Q: What does ML-r2SCAN+rVV10 give for AlIn3Ga2Cu6Te8S4 (#2)?
A: The vibrational Helmholtz free energy at 600 K is -188 meV/atom.

Task: estimate the ML-r2SCAN result for Co2ZnSiTeS3 (#8) (at 300 K).
Answer: median relaxation time of heat-carrying phonons 36.6 ps

Q: What does ML-r2SCAN+rVV10 give for the KYS2(10-14)/tetragonal BaTiO3(210) interface?
A: The shortest interatomic distance across the interface is 2.24 Å.

Q: What does ML-r2SCAN+rVV10 give for R-3m KLaS2(10-14) on I-42m Cu2CdGeTe4(110)?
A: The interface dipole potential step ΔV is -1.23 eV.

Q: What does ML-HSE06 + spin-orbit coupling give for an InxAl1−xAs (x = 0.75)/In0.75Al0.25As0.875Sb0.125 heterostructure on GaSb(001)?
A: The estimated band gap of the second layer is 0.534 eV.

Task: estimate the ML-r2SCAN result for CrCuGe (#63).
Answer: imaginary relative permittivity (2nk) at 633 nm 25.2

Q: What does ML-r2SCAN+U+rVV10 give for CsTlCdFeCl6 (#36)?
A: The universal elastic anisotropy index is 0.54.

Task: estimate the ML-r2SCAN result for La2RhFe (#38).
Answer: E-modulus 39.9 GPa